Approximate values from a learned model for materials that may not exist (not calculations):

Compound & Symmetry & Case & Functional & Remark & Formation energy with Fermi level at valence band top (charge 0) [eV] \\
\hline
MgHg3S4 & P-43m & S vacancy, in the growth that favours it most & ML-r²SCAN+rVV10 with HSE06 band edges & further charges may be stable & 1.4 \\
lanthanum oxyselenide (La2O2Se) & P-3m1, No. 164 & Mg_La center, defect formation energy minimized over growth conditions & ML-r²SCAN with HSE06 band edges & further charges may be stable & 2.3 \\
Ag2VO2(AsO4) & P-1 & Ge on As's site, in the growth that favours it most & ML-r²SCAN with HSE06 band edges & further charges may be stable & 1.8 \\
BiAl2S4 & P4/nnc & F on S's site, in the growth that favours it most & ML-r²SCAN with HSE06 band edges & further charges may be stable & 1.9 \\
ScNbO4 & P2/c & Nd on Sc's site, in the growth that favours it most & ML-r²SCAN with HSE06 band edges & further charges may be stable & 1.0 \\
CuScS2 & Pnma, No. 62 & Cu_i center, defect formation energy minimized over growth conditions & ML-r²SCAN+rVV10 with HSE06 band edges & further charges may be stable & 1.7 \\
Ba3(BO3)As & P63/mmc, No. 194 & Cd_B center, defect formation energy minimized over growth conditions & ML-r²SCAN with HSE06 band edges & further charges may be stable & 1.8 \\
CuIn3P2S2 & Fmm2, No. 42 & V_Cu center, defect formation energy minimized over growth conditions & ML-r²SCAN with HSE06 band edges & further charges may be stable & 1.2 \\